Learned estimates of DFT results for possibly hypothetical materials (not simulated directly).

We ran ML-r²SCAN+rVV10, against HSE06's band edges on interstitial H in W2As3TeSe3 (P312) and found that its deepest defect level measured from the nearest band edge is 0.355 eV.
When orthorhombic PmRu5Hf6 (Immm) is calculated with ML-r²SCAN, the width of the photon-energy range with hyperbolic dispersion is 0.000 eV.